C₄NYZr₄ [No. 139] was studied in ML-r2SCAN, where its bulk modulus B_0 equals 218 GPa.